Estimates, from a fitted model

For each compound: ML-estimated band gap [electron volts]; ML-estimated bulk modulus B [GPa]; ML-estimated dielectric constant
P2_1/c NaBrO2 3.0 24.7 6.1
Aea2 Cs2Hg3(GeS4)2 2.8 21.8 11.5
K<sub>6</sub>Ta<sub>0.6</sub>Nb<sub>3.4</sub>S<sub>25</sub> 2.0 19.3 9.0
AgRbS<sub>3</sub>Zr (Cmcm, orthorhombic) 1.8 38.6 32.3
EuNaSiS<sub>4</sub> 1.9 35.8 10.2
Na<sub>1.8</sub>K<sub>0.2</sub>IrO<sub>3</sub> 0.34 90 12.2
La<sub>0.03</sub>Ce<sub>0.97</sub>CrMoO<sub>6</sub> 1.6 113 20.0
MgZn4Te5 2.4 47.2 9.6
I4/mcm CsPb2Cl2.6Br2.4 4.0 15.2 24.0
Cs2Hg3(GeO4)2 3.1 47.5 9.3
Mg0.25OSr0.75 5.4 102 13.3
Sc<sub>1.9</sub>Y<sub>0.1</sub>GeO<sub>4</sub> (Fd-3m, cubic) 3.8 143 19.5
RbSc<sub>0.2</sub>Y<sub>0.8</sub>F<sub>4</sub> 9.6 46.6 7.0
Zn3Dy2P4S16 2.9 34.8 9.5
Pna21 MnH2C2S4 3.1 17.0 6.4
CaEr2Te4 1.5 42.0 15.1